Surrogate-model predictions

* SiC in P63mc, O migration by the vacancy mechanism, 4H, on C's site, paired with a vacancy of C, charge -2: estimated HSE06 migration barrier 3.94 eV
* TiO2, 0 state of Pt in interstitial configuration, anatase: surrogate HSE06 kinetic barrier to long-range diffusion 1.28 eV
* zirconia (ZrO2) in P2_1/c, interstitial vanadium diffusion, monoclinic, +5 charge state: ML-predicted HSE06 migration barrier 1.94 eV
* YOF, +4 state of Sn in interstitial configuration, rhombohedral: ML-r2SCAN long-range migration barrier 2.44 eV